Output of a DFT surrogate for real and hypothetical materials (not first-principles results)

Calculations on the GaAs0.875Sb0.125/In0.25Al0.6875Ga0.0625As0.875P0.125 heterojunction (substrate: GaAs(001)) with ML-HSE06+SOC yield an estimated band gap of In0.25Al0.6875Ga0.0625As0.875P0.125 of 1.83 eV.

With ML-r²SCAN with HSE06 band edges, we obtain for the CaAu5/Ga2AsSb (001) contact (remark: this method failed a lab check) a p-type SBH of 0.39 eV.

Calculations on Sr6Ge2O in P21/c with ML-DFT-r2SCAN yield an estimated volumetric deformation potential of the energy gap of -0.36 eV.

With ML-DFT-r2SCAN, we obtain for Zn6P3PdAu8 in R-3m a cell volume per atom of 17.4 Å³ per atom.

Calculations on CsRb2Au3Sb2 in R-3m with ML-r²SCAN+SOC yield a spin-splitting parameter α of the conduction band of 0.0000 eV Å.

Calculations on CaIn2O4 in I41/amd (at 300 K) with ML-DFT-r2SCAN yield a κ-weighted median phonon speed of 2.91 km/s.

With ML-DFT-r2SCAN, we obtain for SnHf3N in Cmcm, no. 63 an imaginary part of the interband dielectric function at 0.5 eV of 46.

With ML-DD-r²SCANH with spin-orbit coupling, we obtain for Rb3Nb(O2)4 in I-42m a difference between the lowest direct and fundamental band gaps (E_dir − E_g) in DD-r2SCANH of 0.091 eV.